ML-r²SCAN gives La2Hf2O5S2 (I4/mmm) an optical permittivity ε_opt of 4.83.
ML-r²SCAN gives O₆SbSn₂Y (C2/c) an electronic part of the relative permittivity at the r²SCAN level of 4.89.
ML-HSE predicts that F₆LiNp (C2/m) has an optical permittivity ε_opt of 2.25.
ML-r2SCAN and r2SCAN+rVV10 gives Sb₈Se₇Te₇W₇ (P3) an optical permittivity ε_opt of 14.6.
ML-HSE predicts that AlCs₆Na₃Sb₄ (P6₃/mmc) has an optical permittivity ε_opt of 6.00.
ML-HSE predicts that Gd2SiO5 (P1) has an optical permittivity ε_opt of 3.39.
ML-r²SCAN predicts that C₁₃H₁₄OS (P1̄) has an electronic part of the relative permittivity at the r²SCAN level of 2.99.
ML-r²SCAN predicts that Cs₂RbSeTe₃V (Pmn2₁) has an electronic part of the relative permittivity at the r²SCAN level of 4.80.
ML-HSE gives BK₃P₂ (C2/c) an optical permittivity ε_opt of 3.99.
ML-r2SCAN and r2SCAN+rVV10 predicts that Al₃HfNa₅S₃Te₆ (Cc) has an optical permittivity ε_opt of 4.71.
ML-r2SCAN+U and HSE06 gives O₆PuRb₂Y (Fm3̄m) an optical permittivity ε_opt of 4.32.
ML-HSE predicts that BFeGd₃S₇ (P1̄) has an optical permittivity ε_opt of 6.49.